Estimated by a model fitted to DFT

| Compound | Method | Remark | Result |
|---|---|---|---|
| B2 TiRe(110)/zinc-blende ZnTe(110) interface | ML-r2SCAN+rVV10 | this method failed a lab check: work of separation | ideal work of separation (W$_{sep}$) 2.25 J m⁻² |
| Fddd TiSi2(010) on P63/mmc La(0001) | ML-r2SCAN+rVV10 | - | ideal work of separation (W$_{sep}$) 2.61 J m⁻² |
| AuCu3-type TmIn$_{3}$(111)/fcc Au(111) interface | ML-r2SCAN+rVV10 | - | ideal work of separation (W$_{sep}$) 2.22 J m⁻² |
| P6/mmm TiB2(10-11) on I4/mcm CuAl2(211) | ML-r2SCAN+rVV10 | - | ideal work of separation (W$_{sep}$) 2.86 J m⁻² |
| cubic ScPd$_{3}$(100)/rhombohedral CuAlO$_{2}$(01-12) interface | ML-r2SCAN+rVV10 | this method failed a lab check: work of separation | ideal work of separation (W$_{sep}$) 1.69 J m⁻² |
| orthorhombic BaPd(111)/fcc Au(111) interface | ML-r2SCAN+rVV10 | - | ideal work of separation (W$_{sep}$) 1.92 J m⁻² |
| cubic KZnF$_{3}$(110)/orthorhombic LaFeO$_{3}$(100) interface | ML-r2SCAN+rVV10 | - | ideal work of separation (W$_{sep}$) 1.97 J m⁻² |
| orthorhombic LaRh(010)/tetragonal MoSi$_{2}$(110) interface | ML-r2SCAN+rVV10 | - | ideal work of separation (W$_{sep}$) 2.46 J m⁻² |
| orthorhombic LaScO$_{3}$(001)/perovskite KMgH$_{3}$(110) interface | ML-r2SCAN+rVV10 | - | ideal work of separation (W$_{sep}$) 1.93 J m⁻² |
| FeB-structured TiSi(001) covered by Al(001) | ML-r2SCAN+rVV10 | this method has passed no lab check, and failed one on pairs that react | separation work 2.21 J m⁻² |
| tetragonal Zr$_{3}$Ge(100)/cubic LiBr(100) interface | ML-r2SCAN+rVV10 | this method failed a lab check: work of separation | ideal work of separation (W$_{sep}$) 0.82 J m⁻² |
| fcc Pt(111)/WC-type MoP(10-11) interface | ML-r2SCAN+rVV10 | - | ideal work of separation (W$_{sep}$) 4.23 J m⁻² |
| Fm-3m Co2FeAl(100) on Fm-3m InTe(100) | ML-r2SCAN+rVV10 | - | ideal work of separation (W$_{sep}$) 2.19 J m⁻² |
| Pm-3n Nb3Ge(100) on Pm-3m SrMnO3(100) | ML-r2SCAN+rVV10 | this method failed a lab check: work of separation | ideal work of separation (W$_{sep}$) 4.2 J m⁻² |
| P42/mnm CrO2(100) on Pm-3m NbRh3(100) | ML-r2SCAN+rVV10 | - | ideal work of separation (W$_{sep}$) 2.93 J m⁻² |
| fcc Pb(100)/monoclinic Hf$_{2}$Te(001) interface | ML-r2SCAN+rVV10 | - | ideal work of separation (W$_{sep}$) 0.92 J m⁻² |
| α-V$_{2}$C(010)/trigonal Er$_{2}$O$_{2}$Se(0001) interface | ML-r2SCAN+rVV10 | this method failed a lab check: work of separation | ideal work of separation (W$_{sep}$) 2.45 J m⁻² |
| hexagonal TiB$_{2}$(10-11)/orthorhombic InGaN$_{2}$(010) [wurtzite (10-10)] interface | ML-r2SCAN+rVV10 | this method failed a lab check: work of separation | ideal work of separation (W$_{sep}$) 2.6 J m⁻² |
| orthorhombic CsPbBr$_{3}$(010)/tetragonal AlGaAs$_{2}$(100) [zincblende (110)] interface | ML-r2SCAN+rVV10 | - | ideal work of separation (W$_{sep}$) 0.63 J m⁻² |
| cubic GaP(110)/P-AuBr(001) interface | ML-r2SCAN+rVV10 | - | ideal work of separation (W$_{sep}$) 0.18 J m⁻² |
| bcc Ta(110)/hexagonal Pm(0001) interface | ML-r2SCAN+rVV10 | - | ideal work of separation (W$_{sep}$) 3.04 J m⁻² |
| tetragonal Nb$_{21}$S$_{8}$(110)/hexagonal Hf$_{3}$Al$_{3}$C$_{5}$(0001) interface | ML-r2SCAN+rVV10 | - | ideal work of separation (W$_{sep}$) 3.49 J m⁻² |
| α-CdP$_{2}$(110)/rhombohedral NdAlO$_{3}$(10-14) interface | ML-r2SCAN+rVV10 | - | ideal work of separation (W$_{sep}$) 0.64 J m⁻² |
| hexagonal V$_{2}$AlC(10-10)/cubic AuZn(100) interface | ML-r2SCAN+rVV10 | - | ideal work of separation (W$_{sep}$) 2.3 J m⁻² |
| Sr-terminated orthorhombic perovskite-structured SrHfO$_{3}$(101) covered by Li(110) | ML-r2SCAN+rVV10 | this method failed a lab check: a work of adhesion's change between two substrates | separation work 0.91 J m⁻² |
| cubic FeCo(110)/cubic V$_{3}$Sn(100) interface | ML-r2SCAN+rVV10 | - | ideal work of separation (W$_{sep}$) 4.01 J m⁻² |
| fcc Th(100)/rhombohedral ZnTiO$_{3}$(0001) interface | ML-r2SCAN+rVV10 | this method failed a lab check: work of separation | ideal work of separation (W$_{sep}$) 2.26 J m⁻² |
| Cmcm ZrGe2(010) on Fdd2 Ag2O3(010) | ML-r2SCAN+rVV10 | this method failed a lab check: work of separation | ideal work of separation (W$_{sep}$) 8.72 J m⁻² |
| rhombohedral Y$_{2}$C(0001)/B2 TiTc(100) interface | ML-r2SCAN+rVV10 | - | ideal work of separation (W$_{sep}$) 3.18 J m⁻² |
| orthorhombic CaTi$_{2}$O$_{4}$(021)/orthorhombic Li$_{2}$PdO$_{2}$(001) interface | ML-r2SCAN+rVV10 | this method failed a lab check: work of separation | ideal work of separation (W$_{sep}$) 3.89 J m⁻² |
| rhombohedral LaAlO$_{3}$(11-20)/tetragonal ZrO$_{2}$(001) interface | ML-r2SCAN+rVV10 | - | ideal work of separation (W$_{sep}$) 1.63 J m⁻² |
| CuAl2-structured W$_{2}$B(101) covered by Ce(001) | ML-r2SCAN+rVV10 | this method has passed no lab check, and failed one on pairs that react | separation work 3.88 J m⁻² |